Estimated by a model fitted to DFT

Pm-3m ZrRu(110) on Fm-3m LiBr(110) was studied in ML-predicted r²SCAN+rVV10 (remark: this method failed a lab check: work of separation), where its work of separation equals 0.9 J/m^2.

Fm-3m LaBi(100) on Pnma NiGe(001) was studied in ML-predicted r²SCAN+rVV10, where its work of separation equals 1.3 J/m^2.

BaAl2O4(0001) (P6_322) with a ZnCN2(100) (I-42d) overlayer was studied in ML-predicted r²SCAN+rVV10, where its work of separation equals 1.4 J/m^2.

Fm-3m NiSi2(111) on R-3m RbLuO2(0001) was studied in ML-predicted r²SCAN+rVV10 (remark: this method failed a lab check: work of separation), where its work of separation equals 0.6 J/m^2.

SrCO3(101) (Pnma) with a Ru5Si3(010) (Pbam) overlayer was studied in ML-predicted r²SCAN+rVV10 (remark: this method failed a lab check: work of separation), where its work of separation equals 0.7 J/m^2.

AlP(110) (F-43m) with a Nb2B3(010) (Cmcm) overlayer was studied in ML-predicted r²SCAN+rVV10 (remark: this method failed a lab check: work of separation), where its work of separation equals 2.7 J/m^2.

Within ML-predicted r²SCAN+rVV10, MoO2(10-1) (P2_1/c) with a Ti3AlC2(0001) (P6_3/mmc) overlayer is found to have a work of separation of 4.4 J/m^2.

Within ML-predicted r²SCAN+rVV10, Im-3m W(110) on P21/m TaS3(10-1) is found to have a work of separation of 1.7 J/m^2.

HfO2(100) (P4_2/nmc) with a C(100) (Fd-3m) overlayer was studied in ML-predicted r²SCAN+rVV10, where its work of separation equals 1.3 J/m^2.

Mg2SiO4(101) (Pnma) with a Sr3Sn2O7(100) (Cmcm) overlayer was studied in ML-predicted r²SCAN+rVV10, where its work of separation equals 1.8 J/m^2.

Co2MnGa(100) (Fm-3m) with a Ti3AlN(100) (Pm-3m) overlayer was studied in ML-predicted r²SCAN+rVV10, where its work of separation equals 5.4 J/m^2.

YSi2(103) (I4_1/amd) with a LaMg(110) (Pm-3m) overlayer was studied in ML-predicted r²SCAN+rVV10, where its work of separation equals 2 J/m^2.